| compound | space group | functional | remark | highest-frequency Γ mode without LO–TO splitting [1/cm] |
|---|---|---|---|---|
| Co₂TcSi | #225 | ML-r2SCAN meta-GGA | without LO-TO splitting | 295 |
| BaSbO2F | P-1 | ML-r²SCAN+rVV10 | without LO-TO splitting | 671 |
| BaMnBiF | #129 | ML-r²SCAN+rVV10 | without LO-TO splitting | 239 |
| Sr₂MgO₃F | #129 | ML-r²SCAN+U | without LO-TO splitting | 688 |
| CsLa₂AgS₄ | #63 | ML-r²SCAN+rVV10 | without LO-TO splitting | 300 |
| lithium sulfate | #63 | ML-r2SCAN meta-GGA | without LO-TO splitting | 1189 |
| Rb₂MgZnF₆ | #225 | ML-r2SCAN meta-GGA | without LO-TO splitting | 477 |
| Pa2Tl2H24Ir3O24 | R-3 | ML-PBEsol+U | without LO-TO splitting | 3635 |